tetragonal Mg₃₀CrVO₃₂ (P4/mmm, No. 123), Vac_{Mg}⁰, Mg-rich by ML-r2SCAN+U → formation energy 1.96 eV
Sb(0001) on an YPO₄(100) (zircon type) substrate by ML-r2SCAN+rVV10 with HSE06 band edges → electron barrier 3.70 eV
TiN(001) on a Li₂CO₃(001) (zabuyelite type) substrate by ML-r2SCAN+rVV10 with HSE06 band edges → electron barrier 2.00 eV
monoclinic C₇H₉BrCuN (C2/c, No. 15), Nᵢ by ML-DD-RSH-CAM (remark: further charges may be stable) → transition level above valence band (0/-1) 3.35 eV
CaAs2O6 (P-31m) by ML-PBEsol+U → static dielectric constant 10.2
(101̄1) rhombohedral Zn₈Ge₂₇N₂₄ surface (R32, No. 155) by an ML model of the study of adsorption in HSE06+D4 (starting from r2SCAN's structures) → adsorption energy of H2O by HSE06+D4 -1.12 eV
Ba₃P₂O₈(0001) (R3̄m)/GaN(101̄0) (P6₃mc) interface by ML-r2SCAN+rVV10 (remark: this method failed a lab check) → work of separation 0.70 J/m²
hexagonal tungsten mononitride (P6̄m2, No. 187), V_{W}⁰, W-rich by ML-r2SCAN → formation energy -0.78 eV
(111) tetragonal NaSb surface (P4/mmm, No. 123) by ML-r2SCAN+rVV10 → surface energy 0.41 J/m²
trigonal Bi₂In₂S₅ (P3̄m1, No. 164) by ML-r2SCAN+rVV10 → formation energy -0.50 eV per atom
(111) cubic scandium antimonide surface (Fm3̄m, No. 225) by ML-r2SCAN+rVV10 → work function 2.90 eV
cubic copper(II) ferrite (Fd3̄m, No. 227), Fe–Cu antisite pair, charge: 0 by ML-r2SCAN+U → energy to exchange two nearby atoms 0.53 eV
amorphous Hf₀.₇₂Ba₀.₂₁Zn₀.₀₇O₁.₇₂ by ML-r2SCAN+rVV10 (remark: a learned potential made the glass) → Young's modulus 103 GPa
amorphous Zr₀.₉Al₀.₀₅N₀.₀₅ (3.162 g/cm3) by ML-r2SCAN+rVV10 (remark: a learned potential made the glass) → formation energy 0.11 eV/atom
rhombohedral MgZr₂C (R3m, No. 160), Mg–Zr antisite pair, charge: 0 by ML-r2SCAN → energy to exchange two nearby atoms 1.83 eV
tetragonal CaYPt₂ (P4/mmm, No. 123) by ML-r2SCAN → phonon-limited resistivity at 300 K 7.2 μΩ cm
Ca3P4O13 (P-1) by ML-HSE06 → electronic permittivity 2.58
amorphous Si71Y29 oxynitride with 54% N by ML-r2SCAN+rVV10 (remark: a learned potential made the glass) → formation energy -2.17 eV/atom
Ti2Zn5Al (I4/mmm) by ML-r2SCAN → plasma frequency 4.34 eV
amorphous Ta0.6Si0.4O2.3 on SiGe3 by ML-r2SCAN with hybrid band edges (remark: a learned potential made the glass; this method failed a lab check) → electron barrier 1.55 eV
Ba5Ta4O15 (P-3m1), C on O's site, in the growth that favours it most by ML-r2SCAN with HSE06 band edges (remark: further charges may be stable) → formation energy with Fermi level in mid gap 2.97 eV
cubic aluminum (Im3̄m, No. 229), dilute Zn dopant by ML-r2SCAN → heat of solution from its element 0.22 eV
amorphous Ge20Si15Se52As13 by ML-r2SCAN+D3 (remark: a learned potential made the glass) → estimated gap without tail states 1.75 eV
amorphous AlSiOxNy (Al:Si = 58:42, O:N = 86:14) by ML-r2SCAN (remark: a learned potential made the glass) → formation energy -2.72 eV/atom